Machine-learning estimates for materials that may not exist (not simulated directly).

Q: What does ML-r²SCAN give for Ba2Sr3Ca3Mg in P-6m2?
A: The interband ε2 at 1.25 eV is 17.5.

Task: estimate the ML-r²SCAN result for Zr2Co2Pb in P4/mbm.
Answer: interband ε2 at 1.25 eV 32.5

Q: What does ML-r2SCAN+rVV10 give for As3W9Au4 in P4/mmm?
A: The interband ε2 at 1.25 eV is 34.9.

Task: estimate the ML-r²SCAN result for Ir7FeNb3 in Cmcm.
Answer: interband ε2 at 1.25 eV 40.0

Q: What does ML-r²SCAN give for Ba9TiCr2Cu18Si15 in Immm?
A: The interband ε2 at 1.25 eV is 21.8.

Task: estimate the ML-r²SCAN result for Ga2Pd3Ca in P6/mmm.
Answer: interband ε2 at 1.25 eV 29.3

Task: estimate the ML-r²SCAN result for Cu6Zr5Hf in Cmmm.
Answer: interband ε2 at 1.25 eV 25.4

Task: estimate the ML-r²SCAN result for InRuSc2 in P4/mmm.
Answer: interband ε2 at 1.25 eV 23.2